compound; space group; theory; result
tetragonal FeMgRu6; No. 123; ML-r2SCAN; spin polarization ratio at the Fermi level -1 %
orthorhombic AlCaZn; No. 44; ML-r2SCAN; elastic constant C11 116 GPa
tetragonal As2SrTh; No. 140; ML-r2SCAN+rVV10; cohesive energy including spin-orbit coupling 4.94 eV atom⁻¹
rhombohedral Cs4Sb2Zn; No. 166; ML-r2SCAN; r²SCAN bandgap excluding SOC 1.27 eV
P6/mmm YB2(10-11) on Fm-3m CdO(100); -; ML-r2SCAN+rVV10; dipole-induced potential shift at the interface -0.19 eV
monoclinic AgSc2V3; No. 8; ML-r2SCAN; interband contribution to ε2 at 2 eV 22.0
trigonal SrMg2N2 (0001)/rhombohedral NaBiO3 (0001) interface; -; ML-r2SCAN+rVV10; minimum interfacial distance 1.99 Å
hexagonal Bi5MnNd3; No. 193; ML-r2SCAN+rVV10; interband contribution to ε2 at 3 eV 15.9